Estimated by a model fitted to DFT

| Crystal | Case | Theory | Fermi-level-dependent binding energy at the conduction band's bottom [eV] |
|---|---|---|---|
| monoclinic ZrO2 | complex of Ba in place of one Zr atom and N substituting for O | ML-HSE06 | -0.72 |